Mg5I2Br3Cl5 [P4/nmm, No. 129] by ML-r²SCAN → B0 16.7 GPa
Pb3Pt–amorphous HfSiO4 interface by ML-r²SCAN (remark: a learned potential made the glass; this method failed a lab check) → gate electrode EWF 4.24 eV
monoclinic CoGe(001) contact on tetragonal PdS(001) by ML-r²SCAN+rVV10 with HSE06 band edges (remark: this method failed a lab check) → n-type barrier height -0.07 eV
HfLa3Ag3Se8 [R-3m, No. 166] by ML-r²SCAN → CBM effective mass 0.94 m_e